Estimated by a model fitted to DFT

{"compound": "HfO2", "space_group": "Pca21", "system": "Mn on Hf's site next to interstitial Na", "method": "ML-predicted HSE", "remark": "shallow levels aren't counted", "charge-state transition level (0/-) referenced to the VBM [eV]": 2.86}
{"compound": "argutite (germanium dioxide)", "system": "I-vacancy pair (IO–VGe)", "method": "ML-predicted HSE", "remark": "shallow levels aren't counted", "charge-state transition level (+/0) referenced to the VBM [eV]": 1.68}
{"compound": "β-gallium oxide", "system": "As-vacancy pair (AsO–VO)", "method": "surrogate HSE", "remark": "shallow levels aren't counted", "charge-state transition level (5+/3+) referenced to the VBM [eV]": 1.06}
{"compound": "4H-silicon carbide", "system": "As-Te pair (AsSi–TeSi)", "method": "surrogate HSE", "remark": "shallow levels aren't counted", "charge-state transition level (2+/+) referenced to the VBM [eV]": 1.81}
{"compound": "α-alumina", "system": "Sr-vacancy pair (SrAl–VAl)", "method": "ML-predicted HSE", "remark": "shallow levels aren't counted", "charge-state transition level (+/0) referenced to the VBM [eV]": 1.2}
{"compound": "hexagonal gallium nitride", "system": "Ba-vacancy pair (BaGa–VN)", "method": "estimated HSE", "remark": "shallow levels aren't counted", "charge-state transition level (2+/+) referenced to the VBM [eV]": 1.12}
{"compound": "bixbyite yttrium oxide", "system": "Ca-La pair (CaY–LaY)", "method": "surrogate HSE", "remark": "shallow levels aren't counted", "charge-state transition level (+/0) referenced to the VBM [eV]": 0.54}
{"compound": "monoclinic zirconia", "space_group": "P21/c", "system": "vacancy-Na pair (v_O–Na_i)", "method": "estimated HSE", "remark": "shallow levels aren't counted", "charge-state transition level (3+/+) referenced to the VBM [eV]": 3.49}